cubic CaPb3Te4 [No. 221]; ML-r2SCAN+rVV10 (remark: without LO-TO splitting); top optical phonon: 143 cm⁻¹
Cd2MnCl6 [Pnnm]; ML-DFT-HSE06; predicted band gap: 4.1 eV
In0.25Ga0.75As/In0.1875Al0.8125As heterojunction grown on GaSb(001); ML-HSE06 + spin-orbit coupling (remark: this method failed a lab check); hole barrier from the first layer into the second: 0.4 eV
In0.0625Al0.9375N/Al0.25Ga0.75N heterojunction grown on AlN(0001); ML-HSE06 + spin-orbit coupling (remark: this method failed a lab check); electron barrier from the first layer into the second: -0.7 eV